BaSrScWO5N (Imm2), temperature: 300 / ML-r²SCAN / mean lattice thermal conductivity with one isotope of each element at 300 K by the Boltzmann equation in r2SCAN 3.1 W/(m K)
La10Ge3Se7 (I4/mmm) / ML-r2SCAN+rVV10 (remark: without LO-TO splitting) / top optical phonon 191 cm-1